Surrogate-model predictions

compound  functional  remark  ideal work of separation [J m⁻²]
Ce (111) on a Ti-terminated Ti2AlN (0001) substrate  estimated r2SCAN+rVV10  this method has passed no lab check, and failed one on pairs that react  3.06
R-3c LaCuO3(10-14) on Fm-3m Yb(110)  estimated r2SCAN+rVV10  -  5.25
hexagonal Cd (10-10)/fcc Rh (100)  estimated r2SCAN+rVV10  -  3.48
M-LiTa3O8 (110)/rhombohedral BaTiF6 (01-12)  estimated r2SCAN+rVV10  -  0.83
I4/mcm TiSb2(112) on P-6m2 WN(0001)  estimated r2SCAN+rVV10  -  3.67
orthorhombic Y3Ge4 (001)/TaN (11-20) (P-6m2)  estimated r2SCAN+rVV10  -  2.83
tetragonal TiGa3 (101)/rhombohedral CsGeI3 (11-20)  estimated r2SCAN+rVV10  this method failed a lab check: work of separation  0.95
fcc Th (111)/α2-Ti3Al (10-10)  estimated r2SCAN+rVV10  -  2.84